Surrogate-model predictions

When a B2 ThTe(111)/cubic Mo3Si(110) junction is calculated with ML-r2SCAN+rVV10, the work per unit area to separate the interface into two free surfaces is 3.5 J m-2.